Machine-learning estimates, not calculations

Within estimated r2SCAN+rVV10, tetragonal V<sub>3</sub>S(110)/trigonal TiTe<sub>2</sub>(0001) is found to have a work of separation per unit area of 1.32 J m⁻².